Estimates, from a fitted model

# ML-estimated polycrystalline shear modulus [GPa]; ML-estimated bulk modulus [GPa]; ML-estimated thermal conductivity [W m⁻¹ K⁻¹]; ML-estimated highest phonon frequency ω_max [cm⁻¹]
Gd<sub>4</sub>In<sub>2</sub>O<sub>9</sub> 59, 140, 5.0, 620
Mg2CoO3 99, 160, 9.1, 540
Sn<sub>0.9038</sub>Ge<sub>0.0786</sub>Te 20.1, 37, 1.78, 65
Sc0.98Fe0.02F3 41.8, 65, 6.9, 550
TbMo2 44.4, 150, 22.7, 280
Ho<sub>0.1</sub>Dy<sub>0.9</sub> 24.2, 41, 7.7, 140